Estimated by a model fitted to DFT

## monoclinic HfO2 (space group P21/c), P on Hf's site next to Sc on Hf's site
ML-predicted HSE06 results
remark: shallow levels aren't counted
location of ε(+1/0) above the valence band edge: 0.59 eV